Surrogate-model predictions

With estimated r²SCAN+rVV10, we obtain for an ErSb (100) (Fm-3m)/CoGa<sub>3</sub> (001) (P4<sub>2</sub>/mnm) junction a work of separation W<sub>sep</sub> of 1.91 J/m^2.
Calculations on a Rh (110) (Fm-3m)/InTaO<sub>4</sub> (110) (P2/c) junction with estimated r²SCAN+rVV10 (remark: this method failed a lab check: work of separation) yield a work of separation W<sub>sep</sub> of 1.63 J/m^2.
With estimated r²SCAN+rVV10, we obtain for a Cr (110) (Im-3m)/Dy<sub>2</sub>O<sub>3</sub> (110) (Ia-3) junction (remark: this method failed a lab check: work of separation) a work of separation W<sub>sep</sub> of 2.03 J/m^2.
With estimated r²SCAN+rVV10, we obtain for a TiAl (110) (P4/mmm)/CdBr<sub>2</sub> (0001) (P6<sub>3</sub>mc) junction (remark: this method failed a lab check: work of separation) a work of separation W<sub>sep</sub> of 0.32 J/m^2.
With estimated r²SCAN+rVV10, we obtain for Fm-3m ZrC(100) on P63/mmc CuS(0001) a work of separation W<sub>sep</sub> of 1.96 J/m^2.
Calculations on a Cr<sub>3</sub>Si (100) (Pm-3n)/LaMg<sub>2</sub> (111) (Fd-3m) junction with estimated r²SCAN+rVV10 yield a work of separation W<sub>sep</sub> of 2.97 J/m^2.
Calculations on Ir(001) on NbB(010) (CrB structure) with estimated r²SCAN+rVV10 (remark: this method has passed no lab check, and failed one on pairs that react) yield a work of separation W<sub>sep</sub> of 5.87 J/m^2.
Calculations on an YCu<sub>5</sub> (11-21) (P6/mmm)/MgB<sub>4</sub> (101) (Pnma) junction with estimated r²SCAN+rVV10 (remark: this method failed a lab check: work of separation) yield a work of separation W<sub>sep</sub> of 2.74 J/m^2.
Calculations on a Zr<sub>3</sub>GeO<sub>8</sub> (001) (I-42m)/SrF<sub>2</sub> (111) (Fm-3m) junction with estimated r²SCAN+rVV10 yield a work of separation W<sub>sep</sub> of 1.13 J/m^2.
Calculations on Be(0001) on PdSi(011) (MnP structure) with estimated r²SCAN+rVV10 (remark: this method has passed no lab check, and failed one on pairs that react) yield a work of separation W<sub>sep</sub> of 2.24 J/m^2.
With estimated r²SCAN+rVV10, we obtain for a TaN (100) (Fm-3m)/YN (100) (Fm-3m) junction (remark: this method failed a lab check: work of separation) a work of separation W<sub>sep</sub> of 1.29 J/m^2.
Calculations on Ag(001) on LaGaO3(010) (orthorhombic perovskite structure) with estimated r²SCAN+rVV10 (remark: this method failed a lab check: a work of adhesion's change between two substrates) yield a work of separation W<sub>sep</sub> of 1.49 J/m^2.
With estimated r²SCAN+rVV10, we obtain for Rh(001) on Al-ended Ta2AlC(0001) (211 MAX structure) (remark: this method has passed no lab check, and failed one on pairs that react) a work of separation W<sub>sep</sub> of 5.67 J/m^2.
Calculations on an YCo<sub>5</sub> (0001) (P6/mmm)/SrMg<sub>2</sub>Sb<sub>2</sub> (0001) (P-3m1) junction with estimated r²SCAN+rVV10 (remark: this method failed a lab check: work of separation) yield a work of separation W<sub>sep</sub> of 2.52 J/m^2.
With estimated r²SCAN+rVV10, we obtain for an YGe<sub>3</sub> (010) (Cmcm)/SrPd<sub>5</sub> (10-10) (P6/mmm) junction a work of separation W<sub>sep</sub> of 3.62 J/m^2.
Calculations on an Au (100) (Fm-3m)/CaAgP (10-10) (P-62m) junction with estimated r²SCAN+rVV10 (remark: this method failed a lab check: work of separation) yield a work of separation W<sub>sep</sub> of 2.14 J/m^2.
Calculations on a Sr (0001) (P6<sub>3</sub>/mmc)/Ti<sub>3</sub>Al (0001) (P6<sub>3</sub>/mmc) junction with estimated r²SCAN+rVV10 yield a work of separation W<sub>sep</sub> of 1.89 J/m^2.
Calculations on a TaSb<sub>2</sub> (10-1) (C2/m)/NbIr<sub>3</sub> (111) (Pm-3m) junction with estimated r²SCAN+rVV10 yield a work of separation W<sub>sep</sub> of 2.46 J/m^2.
With estimated r²SCAN+rVV10, we obtain for a LaPt<sub>2</sub> (110) (Fd-3m)/Mg (0001) (P6<sub>3</sub>/mmc) junction a work of separation W<sub>sep</sub> of 2.45 J/m^2.
Calculations on a Ba<sub>2</sub>ZnN<sub>2</sub> (110) (I4/mmm)/CaBr<sub>2</sub> (010) (Pnnm) junction with estimated r²SCAN+rVV10 yield a work of separation W<sub>sep</sub> of 0.62 J/m^2.
With estimated r²SCAN+rVV10, we obtain for a SnF<sub>3</sub> (100) (Fm-3m)/CuRhO<sub>2</sub> (01-12) (R-3m) junction a work of separation W<sub>sep</sub> of 0.69 J/m^2.
With estimated r²SCAN+rVV10, we obtain for a ZrTe (10-10) (P-6m2)/Pb<sub>2</sub>OClF (111) (Cmme) junction (remark: this method failed a lab check: work of separation) a work of separation W<sub>sep</sub> of 0.29 J/m^2.
With estimated r²SCAN+rVV10, we obtain for a TiAl<sub>3</sub> (001) (I4/mmm)/NbC (100) (Fm-3m) junction a work of separation W<sub>sep</sub> of 2.75 J/m^2.
Calculations on a CoSn<sub>2</sub> (100) (I4/mcm)/LaAlO<sub>3</sub> (0001) (R-3c) junction with estimated r²SCAN+rVV10 (remark: this method failed a lab check: work of separation) yield a work of separation W<sub>sep</sub> of 0.67 J/m^2.
Calculations on a Cu<sub>2</sub>S (100) (P4<sub>3</sub>2<sub>1</sub>2)/LiZnP (110) (F-43m) junction with estimated r²SCAN+rVV10 yield a work of separation W<sub>sep</sub> of 0.83 J/m^2.
Calculations on a TiO<sub>2</sub> (100) (P4<sub>2</sub>/mnm)/Li<sub>2</sub>ZrF<sub>6</sub> (10-10) (P-31m) junction with estimated r²SCAN+rVV10 yield a work of separation W<sub>sep</sub> of 0.35 J/m^2.
With estimated r²SCAN+rVV10, we obtain for a Cu (110) (Fm-3m)/TiO<sub>2</sub> (101) (I4<sub>1</sub>/amd) junction (remark: this method failed a lab check: work of separation) a work of separation W<sub>sep</sub> of 1.04 J/m^2.
Calculations on Pm-3m HfRu(110) on P-3m1 SrMg2Sb2(0001) with estimated r²SCAN+rVV10 (remark: this method failed a lab check: work of separation) yield a work of separation W<sub>sep</sub> of 1.7 J/m^2.
With estimated r²SCAN+rVV10, we obtain for P63/mmc Cd(10-10) on P-421c Pd4Se(110) a work of separation W<sub>sep</sub> of 3.12 J/m^2.
With estimated r²SCAN+rVV10, we obtain for a ZrC (100) (Fm-3m)/Y<sub>2</sub>BiO<sub>2</sub> (101) (I4/mmm) junction a work of separation W<sub>sep</sub> of 1.21 J/m^2.
With estimated r²SCAN+rVV10, we obtain for a MgPSe<sub>3</sub> (0001) (R-3)/NiBr<sub>2</sub> (0001) (R-3m) junction a work of separation W<sub>sep</sub> of 0.26 J/m^2.
With estimated r²SCAN+rVV10, we obtain for a CuAlO<sub>2</sub> (10-10) (P6<sub>3</sub>/mmc)/BaMoO<sub>4</sub> (001) (I4<sub>1</sub>/a) junction a work of separation W<sub>sep</sub> of 0.65 J/m^2.